# ML estimates for real and hypothetical materials (not first-principles results)

ML-r2SCAN on a learned potential's paths gives interstitial O diffusion in Li₄Hf₂O₅ (No. 1) (ion charge: 2, path: the easiest) a migration energy barrier of 1.00 eV.